Learned estimates of DFT results for known or invented materials (not first-principles results)

Calculations on a-Zn₀.₉In₀.₁O₁.₀₅ on top of 4H-SiC with ML-r2SCAN with hybrid band edges (remark: a learned potential made the glass; this method failed a lab check) yield a conduction band offset (barrier for electrons) of -1.85 eV.
Calculations on the ZnSe/Ge₀.₃₇₅Si₀.₆₂₅ heterojunction, (001) orientation, at the in-plane lattice constant of Ge with ML-HSE06+SOC (remark: this method failed a lab check) yield a conduction band step from the first layer to the second layer of -0.37 eV.
With ML-r2SCAN and HSE06, we obtain for Hg3Ge3Sb2F12 (P1) an optical dielectric constant of 3.84.
With ML-r2SCAN+rVV10, we obtain for double-layer Hf₂PTe₂ (remark: this method failed a lab check) a separation work of 0.355 J/m^2.
With ML-DFT-r2SCAN, we obtain for the (20-1) surface of InHf6Te3 (P21/m) a work function of 3.91 eV.
Calculations on Na5AtBr4 (C2/m) with ML-r2SCAN+rVV10 yield a formation energy of -1.66 eV per atom.
Calculations on monoclinic AgGaZnMg (Cm) with ML-DFT-r2SCAN yield a formation energy of -0.07 eV per atom.
Calculations on zirconium aluminum tantalum oxide glass (Al/(Zr+Al+Ta) = 0.35, Ta/(Zr+Al+Ta) = 0.03) with ML-r2SCAN+rVV10 (remark: a learned potential made the glass) yield a modulus of elasticity of 143 GPa.
Calculations on a dilute Ir solute in W (Im-3m) with ML-DFT-r2SCAN yield an enthalpy of dissolution of the solute from its elemental form of 0.73 eV.
With ML-r2SCAN+rVV10, we obtain for the (010) surface of BeMnAlBO6 (P21/c) (from the bulk band edges) a valence band maximum below the vacuum level of 8.01 eV.
Calculations on K3PdH5 (P4/mbm) with ML-DFT-r2SCAN yield an estimated bandgap energy of 3.18 eV.
With ML-DFT-PBEsol, we obtain for Al3B2 (P4/mbm) an intrinsic resistivity at 300 K of 7.0 μΩ-cm.
With ML-DFT-HSE06, we obtain for Gd on the Na site (Gd_Na) in orthorhombic ScNaRb₂Sb₂ (Ibam) (remark: further charges may be stable; 4f levels left out) a charge-state transition level (0/−) referenced to the VBM of 1.95 eV.
With ML-r2SCAN+rVV10 with HSE06 band edges, we obtain for MoO₂ (101) [P4₂/mnm]/NaInSe₂ (011̄2) [R3̄m] (remark: this method failed a lab check) a Schottky barrier height for electrons of 0.05 eV.
Calculations on Cu₂GeTe₃ (121) [Imm2]/ScCl₃ (0001) [R3̄] with ML-r2SCAN+rVV10 with HSE06 band edges (remark: this method failed a lab check) yield a Schottky barrier height for electrons of 1.17 eV.
With an ML model of a dielectric-dependent hybrid+SOC, we obtain for the AgTaO₃/KNbO₃ heterojunction, (001) orientation, at the in-plane lattice constant of BaTi₀.₂₅Ge₀.₇₅O₃ (remark: this method failed a lab check) a conduction band step from the first layer to the second layer of -0.83 eV.
Calculations on amorphous Ge6Se69Ba25 with ML-r2SCAN+rVV10 (remark: a learned potential made the glass) yield an energy of formation from the elements of -0.84 eV per atom.
With ML-DFT-r2SCAN, we obtain for Rb3Bi(PO4)2 (P-3m1) an electron band mass of 0.66 m₀.
Calculations on Ca2CrAlO5 (Ima2) with ML-r2SCAN+U yield a bulk elastic modulus of 147 GPa.
With ML-DFT-r2SCAN, we obtain for Ge–As–Te–Se glass (10 at.% Ge, 41 at.% As, 6 at.% Te and 43 at.% Se) (remark: a learned potential made the glass) a static relative permittivity εr of 11.7.
With ML-DFT-r2SCAN, we obtain for hexagonal Al₃PtSc₃Ge₂ (P6̄2m) a shear elastic modulus of 70 GPa.
With ML-DFT-r2SCAN, we obtain for a (0001) slab of hexagonal GeTa₅N₄ (P6̄m2) a work function of 5.57 eV.
Calculations on the GaP₀.₀₆₂₅As₀.₉₃₇₅/AlP₀.₃₁₂₅As₀.₆₈₇₅ heterojunction, (001) orientation, at the in-plane lattice constant of Al₀.₅₆₂₅Ga₀.₄₃₇₅P with ML-HSE06+SOC (remark: this method failed a lab check) yield a valence band step from the second layer to the first layer of 0.76 eV.
Calculations on rhombohedral RbSi₂Bi₂BO₉ (R3) with ML-DFT-r2SCAN yield an electron band mass of 1.29 m₀.
With ML-DFT-r2SCAN, we obtain for tetragonal CdNdAsO (P4/nmm) (temperature: 300) a κL (avg., isotopically pure, 300 K, r2SCAN-BTE) of 4.1 W/m-K.
With ML-r2SCAN+rVV10 with HSE06 band edges, we obtain for FeNi₃ (100) [Pm3̄m]/CaSb₂O₆ (112̄0) [P3̄1m] (remark: this method failed a lab check) a Schottky barrier height for electrons of 0.97 eV.
Calculations on InAs (110) [F4̄3m] covered by La₂Zr₂O₇ (110) [Fd3̄m] with ML-r2SCAN+rVV10 (remark: this method failed a lab check) yield an interface separation energy of 0.47 J/m^2.
With ML-r2SCAN+rVV10, we obtain for B-Y-O glass (cation ratio B:Y = 86:14) (remark: a learned potential made the glass) a modulus of elasticity of 55 GPa.
With ML-r2SCAN+rVV10, we obtain for Mg3CdTe4 (P-43m) a κL (avg., isotopically pure, 300 K, r2SCAN-BTE) of 6.7 W/m-K.
With ML-HSE06+SOC, we obtain for GaP/Zn0.375Mg0.625S on Ge(110) (remark: this method failed a lab check) a conduction band step from the first layer to the second layer of 0.18 eV.
Calculations on BaTiO₃ (010) [Amm2] covered by Mg₂Si (110) [Fm3̄m] with ML-r2SCAN+rVV10 (remark: this method failed a lab check) yield an interface separation energy of 1.56 J/m^2.
Calculations on GaGeTe (R-3m) (at 300 K) with ML-r2SCAN+rVV10 yield a lattice thermal conductivity without isotope scattering of 15.2 W/m-K.